- amorphous Al64Mo36 oxynitride with 28% N: ML-r2SCAN+rVV10 (remark: a learned potential made the glass) density 4.34 g/cm³